This document contains no calculations or measurements, only machine-learned estimates of what each named method would give. Some random noise has been added.

The value we adopt for the ML-r²SCAN work of separation of the K(110)/TiSi(001) stack with chlorine at 7.1 atoms per nm² between the layers (remark: not checked against measurements) is 0.7 J/m^2.
Using ML-r²SCAN, we find that the relaxed separation work for NbN(001) coated with Pd(001), with phosphorus at a dose of 1.2e15 cm^-2 at the boundary (remark: not checked against measurements) is about 1.1 J/m^2.
When Li(110) deposited over 2.9e14 chromium atoms per square centimetre on ZrN(001) (remark: not checked against measurements) is treated with ML-r²SCAN, the film-substrate work of separation (including relaxation, with the impurity remaining on the surface where it is more stable) is 2.09 J/m^2.
The ML-r2SCAN+rVV10 number for the relaxed work of adhesion of a layer of Cu(111) on a substrate of Ta3N5(011) with 6.2 atoms of oxygen per square nanometre sandwiched between them (remark: this method failed its lab check) is 1.73 J/m^2.
In the case of Sb(0001) on RuB2(110) with sulfur at a coverage of 1.75 ML where the two meet (remark: this method has passed no lab check, and failed one on pairs that react), the work of separation after relaxation from ML-r2SCAN+rVV10 is 0.5 J/m^2.
As for the Rh(111)/Ni2B(101) stack with chromium at a coverage of 3/4 ML between the layers (remark: this method has passed no lab check, and failed one on pairs that react), the interfacial work of separation with ML-r2SCAN+rVV10 comes out at 5.0 J/m^2.
System: an interface holding 14.2 atoms of sulfur per square nanometre between Rh(001) and β-gallia-type Ga2O3(100) (remark: this method failed a lab check: a work of adhesion's change between two substrates); functional: ML-r2SCAN+rVV10; relaxed film-substrate work of separation: 0.4 J/m^2.
The interfacial work of separation (both surfaces relaxed, impurity retained by the one that binds it more strongly) obtained with ML-r²SCAN for Au(111) on MgWO4(010) with an amount of sulfur equivalent to 1/3 ML where the two meet (remark: not checked against measurements) is 0.1 J/m^2.
